Machine-learning estimates, not calculations

With ML-estimated r2SCAN+rVV10, we obtain for Co2MnGe (100) on top of LaCu2 (10-11) a W_sep of 3.3 J/m^2.
With ML-estimated r2SCAN+rVV10, we obtain for Lu (0001) on top of Ti3B4 (001) a W_sep of 2.9 J/m^2.
Calculations on ThS2 (011) on top of Ba3Nb2O8 (01-12) with ML-estimated r2SCAN+rVV10 yield a W_sep of 1 J/m^2.
Calculations on TaMoN (001) on top of Mo (110) with ML-estimated r2SCAN+rVV10 yield a W_sep of 3.3 J/m^2.
With ML-estimated r2SCAN+rVV10, we obtain for Li2S (110) on top of NaCl (100) a W_sep of 0.5 J/m^2.
Calculations on YF3 (101) on top of YCuS2 (001) with ML-estimated r2SCAN+rVV10 yield a W_sep of 0.4 J/m^2.
With ML-estimated r2SCAN+rVV10, we obtain for hexagonal YSi2 (11-20) on top of RbTmO2 (10-14) (remark: this method failed a lab check: work of separation) a W_sep of 1 J/m^2.
With ML-estimated r2SCAN+rVV10, we obtain for R-3m Bi4Se3(0001) on P63mc Ru7B3(0001) a W_sep of 2.6 J/m^2.
With ML-estimated r2SCAN+rVV10, we obtain for P-4m2 Ga2AsP(112) [zincblende (110)] on Fd-3m ZnAl2O4(110) a W_sep of 1.3 J/m^2.
With ML-estimated r2SCAN+rVV10, we obtain for Zr (0001)/BaO-terminated BaTiO3 (001) (cubic perovskite structure) (remark: this method failed a lab check: a work of adhesion's change between two substrates) a W_sep of 1.5 J/m^2.
With ML-estimated r2SCAN+rVV10, we obtain for Hf5Te4 (110) on top of TaSb2 (20-1) a W_sep of 1.6 J/m^2.
Calculations on MgAu (111) on top of MoO3 (100) with ML-estimated r2SCAN+rVV10 (remark: this method failed a lab check: work of separation) yield a W_sep of 1.7 J/m^2.
With ML-estimated r2SCAN+rVV10, we obtain for RuO2 (110) on top of LaZn5 (10-10) a W_sep of 3.3 J/m^2.
Calculations on YIr2 (110) on top of AlN (11-20) with ML-estimated r2SCAN+rVV10 (remark: this method failed a lab check: work of separation) yield a W_sep of 2.3 J/m^2.
Calculations on Fe (110) on top of ErMg (111) with ML-estimated r2SCAN+rVV10 yield a W_sep of 3 J/m^2.
With ML-estimated r2SCAN+rVV10, we obtain for Ag2F (01-11) on top of PdF4 (110) (remark: this method failed a lab check: work of separation) a W_sep of 1.4 J/m^2.
Calculations on MgPdF6 (01-12) on top of ZnO (10-10) with ML-estimated r2SCAN+rVV10 yield a W_sep of 0.8 J/m^2.
With ML-estimated r2SCAN+rVV10, we obtain for I41/amd TiO2(112) on Pa-3 FeS2(100) a W_sep of 1.1 J/m^2.
With ML-estimated r2SCAN+rVV10, we obtain for CoPt (101) on top of PtTe (0001) a W_sep of 1.6 J/m^2.
Calculations on LaCuO3 (01-12) on top of NdPt2 (100) with ML-estimated r2SCAN+rVV10 yield a W_sep of 5.6 J/m^2.
Calculations on Cs (100) on top of Pr (0001) with ML-estimated r2SCAN+rVV10 yield a W_sep of 0.4 J/m^2.
Calculations on Th (100) on top of AlGaAs2 (100) [zincblende (110)] with ML-estimated r2SCAN+rVV10 (remark: this method failed a lab check: work of separation) yield a W_sep of 2 J/m^2.
With ML-estimated r2SCAN+rVV10, we obtain for P63/mmc Cr2AlC(0001) on P42/mnm MoO2(001) a W_sep of 3.2 J/m^2.
With ML-estimated r2SCAN+rVV10, we obtain for MnIr (112) on top of TlInS2 (0001) (remark: this method failed a lab check: work of separation) a W_sep of 1 J/m^2.
Calculations on P63/m Si3N4(11-20) on P3121 Te(10-10) with ML-estimated r2SCAN+rVV10 yield a W_sep of 1 J/m^2.
Calculations on KTaO3 (110) on top of InP (110) with ML-estimated r2SCAN+rVV10 yield a W_sep of 1.1 J/m^2.
Calculations on WTe2 (001) on top of SrZn2P2 (0001) with ML-estimated r2SCAN+rVV10 (remark: this method failed a lab check: work of separation) yield a W_sep of 0.4 J/m^2.
Calculations on CaMg2N2 (0001) on top of t-HfO2 (101) with ML-estimated r2SCAN+rVV10 yield a W_sep of 1.8 J/m^2.
With ML-estimated r2SCAN+rVV10, we obtain for MnIr (112) on top of BaCu2Se2 (001) (remark: this method failed a lab check: work of separation) a W_sep of 2.5 J/m^2.
Calculations on PrB6 (111) on top of BaTiF6 (01-12) with ML-estimated r2SCAN+rVV10 (remark: this method failed a lab check: work of separation) yield a W_sep of 0.7 J/m^2.
With ML-estimated r2SCAN+rVV10, we obtain for Pm-3m TiRe(110) on P21/c Co2Al9(101) a W_sep of 4.3 J/m^2.
With ML-estimated r2SCAN+rVV10, we obtain for P42/mnm MoO2(001) on Cmcm CaTi2O4(001) a W_sep of 1.7 J/m^2.